# Values estimated by a neural network for possibly hypothetical materials

an ML model of the bands' velocities (r2SCAN, with PBEsol's spin-orbit correction) run on Ti8Sn (Cmcm, No. 63) finished: plasma energy in r2SCAN = 1.90 eV
ML-r2SCAN run on Ni2Pt2In (Imma, No. 74) finished: plasma frequency = 4.65 eV
ML-r2SCAN run on Sc8Si3Te4S (R-3m, No. 166) finished: plasma frequency = 3.09 eV
ML-r2SCAN run on Pd8InGe2 (Immm) finished: plasma frequency = 4.70 eV
ML-r2SCAN+rVV10 run on Sc4Sb3 (Fm-3m, No. 225) finished: plasma frequency = 2.25 eV
ML-r2SCAN run on ScHf4TaAl4 (P4/m, No. 83) finished: plasma frequency = 2.62 eV
ML-r2SCAN run on Pt5ZnAl2 (Pbam, No. 55) finished: plasma frequency = 2.69 eV
ML-r2SCAN run on Sc2Ni5CuB2 (P4/mbm, No. 127) finished: plasma frequency = 3.42 eV